Surrogate-model predictions

Within surrogate HSE06 hybrid DFT, Lu_Ga-V_Sb in cubic GaSb (remark: shallow levels aren't counted) is found to have a transition level above valence band (-1/-2) of 0.74 eV.
Within estimated HSE06 hybrid DFT, a germanium substitutional paired with a vanadium interstitial defect in C (Fd-3m) (remark: shallow levels aren't counted) is found to have a transition level above valence band (+1/0) of 3.42 eV.
Sb on Sc's site next to interstitial Mn in cubic Sc2O3 (Ia-3) was studied in ML-HSE06 hybrid DFT (remark: shallow levels aren't counted), where its transition level above valence band (-2/-3) equals 5.49 eV.
Within surrogate HSE06 hybrid DFT, P_Cu-Zn_Cu in Cu2O (Pn-3m) (remark: shallow levels aren't counted) is found to have a transition level above valence band (+1/0) of 1.63 eV.
Within surrogate HSE06 hybrid DFT, I on O's site next to Mg on Hf's site in monoclinic HfO2 (P21/c) (remark: shallow levels aren't counted) is found to have a transition level above valence band (+5/+3) of 0.51 eV.
C on O's site next to Sc on Ga's site in β-Ga2O3 (C2/m) was studied in ML-estimated HSE06 hybrid DFT (remark: shallow levels aren't counted), where its transition level above valence band (-1/-2) equals 3.91 eV.
Within ML-estimated HSE06 hybrid DFT, Fe on Si's site next to Y on Hf's site in HfSiO4 (I41/amd) (remark: shallow levels aren't counted) is found to have a transition level above valence band (-2/-3) of 5.1 eV.
Within ML-predicted HSE06 hybrid DFT, F_i-F_i in zinc-blende GaAs (F-43m) (remark: shallow levels aren't counted) is found to have a transition level above valence band (0/-2) of 0.77 eV.
C on O's site next to interstitial O in α-quartz SiO2 (P3221) was studied in ML-predicted HSE06 hybrid DFT (remark: shallow levels aren't counted), where its transition level above valence band (0/-1) equals 5.16 eV.
Within ML-predicted HSE06 hybrid DFT, Cl_As-F_As in CuAu-type InGaAs2 (compositionally ordered alloy) (remark: shallow levels aren't counted) is found to have a transition level above valence band (+2/+1) of 0.52 eV.
Within ML-predicted HSE06 hybrid DFT, Ca on Y's site next to Cl on O's site in cubic Y2O3 (Ia-3) (remark: shallow levels aren't counted) is found to have a transition level above valence band (0/-1) of 5.33 eV.
Within estimated HSE06 hybrid DFT, F on Si's site next to Si on C's site in 4H-SiC (P63mc) (remark: shallow levels aren't counted) is found to have a transition level above valence band (+3/+2) of 0.2 eV.
Within ML-estimated HSE06 hybrid DFT, Mn on Zr's site next to interstitial F in monoclinic ZrO2 (P21/c) (remark: shallow levels aren't counted) is found to have a transition level above valence band (+2/+1) of 0.42 eV.
Mg on Si's site next to Y on Si's site in Si2N2O (Cmc21) was studied in ML-HSE06 hybrid DFT (remark: shallow levels aren't counted), where its transition level above valence band (-1/-2) equals 2.21 eV.
O_Hf-Sb_Hf in HfZrO4 (Pc) (compositionally ordered alloy) was studied in estimated HSE06 hybrid DFT (remark: shallow levels aren't counted), where its transition level above valence band (+3/+2) equals 1.03 eV.
V_Ga-Cl_i in wurtzite GaN (P63mc) was studied in ML-estimated HSE06 hybrid DFT (remark: shallow levels aren't counted), where its transition level above valence band (-1/-2) equals 1.98 eV.